Surrogate-model predictions

- bixbyite In2O3, Ga atom at an interstitial site in charge state +1: surrogate HSE06 migration barrier 1.07 eV
- CdTe, He_int in the +2 charge state, zinc-blende: ML-estimated r2SCAN migration barrier 0.66 eV
- ZnSe, diffusing Pd interstitials in charge state +2, zinc-blende: ML-estimated r2SCAN migration barrier 0.58 eV